CoNi2B (Cmcm) was studied in ML-DFT (r2SCAN), where its predicted band gap equals 0.00 eV.
the Ta₃Ge(110) surface (#86) was studied in ML-DFT (r2SCAN), where its adsorption energy of S by r2SCAN equals -2.79 eV.
Within ML-hybrid DFT (HSE06), C₁₉H₁₃BrO₃S (#2) is found to have a predicted band gap of 3.64 eV.
Within ML-r2SCAN with HSE06 band edges, the VPt₃/c-BN(001) interface (remark: this method failed a lab check) is found to have an electron barrier of 3.43 eV.